* cubic PdCuP (F-43m, #216): ML-DFT-r2SCAN E_coh 4.02 eV per atom
* tetragonal La₂Ir₄GaSn₃ (P-4m2, #115): ML-DFT-r2SCAN optical absorption per unit volume of a small spherical particle in water between 700 and 1350 nm 6.22 μm²/μm³